Within ML-r2SCAN on a learned potential's paths, C vacancy migration in Y3RhC4 (C2/m, No. 12) (path: the easiest) is found to have a migration energy barrier of 1.96 eV. Mn vacancy migration in Mn2ZrHfSe6 (I4mm, No. 107) (ion charge: 2, path: the easiest) was studied in ML-r2SCAN on a learned potential's paths, where its migration energy barrier equals 0.89 eV. Ni vacancy migration in IrNi (P-6m2, No. 187) (path: the easiest) was studied in ML-r2SCAN on a learned potential's paths, where its migration energy barrier equals 1.29 eV. Zn migration by the interstitial mechanism in HgZn2O3 (R-3m) (charge: 2, path: the easiest) was studied in ML-r2SCAN on a learned potential's paths, where its migration energy barrier equals 0.51 eV. Within ML-r2SCAN on a learned potential's paths, As interstitial migration in LaAsSe3 (Pna2_1, No. 33) (ion charge: 1, path: the easiest) is found to have a migration energy barrier of 0.45 eV. B vacancy migration in SrLi2B2 (I4/mmm, No. 139) (path: the easiest) was studied in ML-r2SCAN on a learned potential's paths, where its migration energy barrier equals 1.91 eV. Within ML-HSE06 on a learned potential's paths, Ag vacancy migration in KTlAgBiO4 (P1, No. 1) (ion charge: 2, path: the easiest) is found to have a migration energy barrier of 0.83 eV. In vacancy migration in LaZn3In (I4mm, No. 107) (path: the easiest) was studied in ML-r2SCAN on a learned potential's paths, where its migration energy barrier equals 1.09 eV. Cd vacancy migration in CdF2 (Fm-3m, No. 225) (ion charge: 2, path: the easiest) was studied in ML-r2SCAN on a learned potential's paths, where its migration energy barrier equals 1.40 eV. Al vacancy migration in YbAg2Al3 (P6/mmm, No. 191) (path: the easiest) was studied in ML-r2SCAN on a learned potential's paths, where its migration energy barrier equals 0.70 eV. Within ML-r2SCAN on a learned potential's paths, O interstitial migration in W2LiO (P6_3/mmc, No. 194) (path: the easiest) is found to have a migration energy barrier of 1.33 eV. Within ML-HSE06 on a learned potential's paths, In vacancy migration in InGaS3 (P6_3/mmc, No. 194) (ion charge: 3, path: the easiest) is found to have a migration energy barrier of 1.20 eV. Zn migration by the vacancy mechanism in Zn5Ta4O15 (P-3c1) (charge: 2, path: the easiest) was studied in ML-HSE06 on a learned potential's paths, where its migration energy barrier equals 0.80 eV. Cr vacancy migration in TmAl4Cr7Ge9 (Cmcm, No. 63) (path: the easiest) was studied in ML-r2SCAN on a learned potential's paths, where its migration energy barrier equals 2.07 eV. Within ML-r2SCAN on a learned potential's paths, Ba migration by the interstitial mechanism in BaZn2P2 (I4/mmm) (path: the easiest) is found to have a migration energy barrier of 0.92 eV. Pd vacancy migration in Li4CoPdO6 (C2, No. 5) (ion charge: 3, path: the easiest) was studied in ML-r2SCAN+U on a learned potential's paths, where its migration energy barrier equals 2.05 eV. Within ML-r2SCAN on a learned potential's paths, O vacancy migration in SrTaO3 (Pm-3m, No. 221) (path: the easiest) is found to have a migration energy barrier of 1.90 eV. Ba interstitial migration in Ba2CrPaS6 (C2/m, No. 12) (ion charge: 2, path: the easiest) was studied in ML-r2SCAN on a learned potential's paths, where its migration energy barrier equals 0.94 eV. Within ML-r2SCAN+rVV10 on a learned potential's paths, La vacancy migration in LaY3Se6 (P2_1/m, No. 11) (ion charge: 3, path: the easiest) is found to have a migration energy barrier of 1.49 eV. Cu vacancy migration in MnCrCu3 (P4_2/mcm, No. 132) (path: the easiest) was studied in ML-r2SCAN on a learned potential's paths, where its migration energy barrier equals 0.69 eV. O vacancy migration in Mg5Ta4O15 (P3, No. 143) (ion charge: -2, path: the easiest) was studied in ML-r2SCAN on a learned potential's paths, where its migration energy barrier equals 1.17 eV. Bi interstitial migration in Bi2TeS2 (Immm, No. 71) (ion charge: 3, path: the easiest) was studied in ML-r2SCAN+rVV10 on a learned potential's paths, where its migration energy barrier equals 0.65 eV. Within ML-r2SCAN+rVV10 on a learned potential's paths, La interstitial migration in LaAs2 (Cc, No. 9) (ion charge: 3, path: the easiest) is found to have a migration energy barrier of 0.90 eV. Within ML-HSE06 on a learned potential's paths, Ga migration by the vacancy mechanism in VGa2 (P6222) (path: the easiest) is found to have a migration energy barrier of 0.38 eV. Within ML-r2SCAN on a learned potential's paths, Pt migration by the interstitial mechanism in TaPt3 (I4/mmm) (path: the easiest) is found to have a migration energy barrier of 0.66 eV. Within ML-r2SCAN on a learned potential's paths, Y interstitial migration in DyY (Fm-3m, No. 225) (path: the easiest) is found to have a migration energy barrier of 0.31 eV. Within ML-HSE06 on a learned potential's paths, O migration by the interstitial mechanism in K2Li4O3 (I4/mmm) (charge: 2, path: the easiest) is found to have a migration energy barrier of 0.82 eV. N migration by the vacancy mechanism in N (P63/mmc) (path: the easiest) was studied in ML-r2SCAN+rVV10 on a learned potential's paths, where its migration energy barrier equals 0.49 eV. B migration by the interstitial mechanism in ScCo2B2 (P21) (path: the easiest) was studied in ML-r2SCAN on a learned potential's paths, where its migration energy barrier equals 1.30 eV. Lu migration by the vacancy mechanism in Lu2Ge2O7 (C2/m) (charge: 3, path: the easiest) was studied in ML-r2SCAN on a learned potential's paths, where its migration energy barrier equals 1.59 eV. Ni vacancy migration in Cu2Si10Ni3O25 (C2/c, No. 15) (ion charge: 2, path: the easiest) was studied in ML-r2SCAN on a learned potential's paths, where its migration energy barrier equals 1.88 eV. Within ML-r2SCAN on a learned potential's paths, Ga vacancy migration in InGaSe5 (Cc, No. 9) (ion charge: 2, path: the easiest) is found to have a migration energy barrier of 1.15 eV.